Estimated by a model fitted to DFT

4H-SiC (space group P63mc), Cl on C's site next to Li on C's site
functional: ML-estimated HSE06
Eb (EF at the VBM, isolated defects minus complex): -0.52 eV

ZB GaAs, (Ca_Ga + In_Ga) complex
functional: ML-predicted HSE06
Eb (Ca_Ga^- + In_Ga^0 → (Ca_Ga–In_Ga)^-, isolated defects minus complex): -0.05 eV

monoclinic ZrO2, (Ga_Zr + N_i) complex
functional: ML-HSE06
Eb (Ga_Zr^+ + N_i^3+ → (Ga_Zr–N_i)^4+, isolated defects minus complex): 1.73 eV

baddeleyite-type HfO2, substitutional yttrium on the hafnium site complexed with vanadium in an interstitial position
functional: surrogate HSE06
Eb (Y_Hf^- + vanadium_i^3+ → (Y_Hf–vanadium_i)^2+, isolated defects minus complex): 0.92 eV

theta-Al2O3, (Zn_Al + Fe_i) complex
functional: ML-predicted HSE06
Eb (neutral pair from neutral constituents, isolated defects minus complex): 4.35 eV

diamond cubic Si, (Te_Si + Na_i) complex
functional: ML-predicted HSE06
Eb (Te_Si^0 + Na_i^+ → (Te_Si–Na_i)^+, isolated defects minus complex): 0.41 eV

β-Si3N4, (Se_N + Zr_Si) complex
functional: ML-predicted HSE06
Eb (Se_N^+ + Zr_Si^0 → (Se_N–Zr_Si)^+, isolated defects minus complex): 0.04 eV

wurtzite ZnO, substitutional sodium on the zinc site complexed with vanadium in an interstitial position
functional: estimated HSE06
Eb (Na_Zn^- + vanadium_i^+ → (Na_Zn–vanadium_i)^0, isolated defects minus complex): 0.87 eV

alpha-quartz SiO2 (space group P3221), P on O's site next to interstitial N
functional: ML-estimated HSE06
Eb (P_O^0 + N_i^- → (P_O–N_i)^-, isolated defects minus complex): 1.23 eV

wurtzite GaN (space group P63mc), Ba on Ga's site next to interstitial Ni
functional: ML-estimated HSE06
Eb (EF at the CBM, isolated defects minus complex): 0.38 eV

monoclinic Ga2O3, (Al_Ga + Te_O) complex
functional: estimated HSE06
Eb (Fermi level at the host's own trapped hole's level, isolated defects minus complex): 0.5 eV

h-BN (space group P63/mmc, hexagonal), (Be_B + Ti_B) complex
functional: estimated HSE06
Eb (Be_B^0 + Ti_B^+ → (Be_B–Ti_B)^+, isolated defects minus complex): 0.73 eV

sinoite (Si2N2O), (Mg_Si + Sn_Si) complex
functional: ML-estimated HSE06
Eb (Mg_Si^0 + Sn_Si^0 → (Mg_Si–Sn_Si)^0, isolated defects minus complex): 0.59 eV

A-type La2O3, (C_La + Li_i) complex
functional: ML-predicted HSE06
Eb (C_La^5- + Li_i^+ → (C_La–Li_i)^4-, isolated defects minus complex): 1.91 eV

zinc-blende Si0.5Ge0.5, (N_Si + H_i) complex, ordered alloy
functional: ML-estimated HSE06
Eb (EF at the CBM, isolated defects minus complex): 0.87 eV

HfZrO4 (space group Pc), B on Zr's site next to interstitial C, an ordered alloy
functional: ML-predicted HSE06
Eb (EF at midgap, isolated defects minus complex): 3.4 eV